# Approximate values from a learned model for real and hypothetical materials (not first-principles results)

Q: What does ML-r2SCAN+rVV10 with HSE06 band edges give for a Co(10$\bar{1}$0) contact to ML PtSe$_2$ (remark: this method failed a lab check)?
A: The φ$_{Bn}$ is 1.10 eV.

Task: estimate the ML-r2SCAN+rVV10 with HSE06 band edges result for a RhTe$_2$ contact to ML MoSSe (Se side down) (remark: this method failed a lab check).
Answer: φ$_{Bn}$ 1.19 eV

Task: estimate the ML-r2SCAN+rVV10 with HSE06 band edges result for a Ta$_2$Se contact to ML HfSe$_2$ (remark: this method failed a lab check).
Answer: φ$_{Bn}$ 0.18 eV

Task: estimate the ML-r2SCAN+rVV10 with HSE06 band edges result for a TiTe$_2$ contact to ML BiOBr (remark: this method failed a lab check).
Answer: φ$_{Bn}$ 0.13 eV